Machine-learning estimates, not calculations

α-quartz GeO2 (P3121), Ti on Ge's site next to Zn on Ge's site / ML-estimated HSE06 / binding energy (positive means attraction) for neutral pair from neutral constituents: 0.52 eV
alpha-quartz SiO2, C_Si–N_i complex / ML-estimated HSE06 / binding energy (positive means attraction) for C_Si• + N_i• → (C_Si–N_i)••: 1.79 eV
m-ZrO2, Ta_Zr–Co_i complex / ML-estimated HSE06 / binding energy (positive means attraction) for Ta_Zr× + Co_i′ → (Ta_Zr–Co_i)′: 0.43 eV
CuAu-type InGaAs2, B_In–Ti_Ga complex, an ordered alloy / ML-estimated HSE06 / binding energy (positive means attraction) for B_In× + Ti_Ga• → (B_In–Ti_Ga)•: -0.02 eV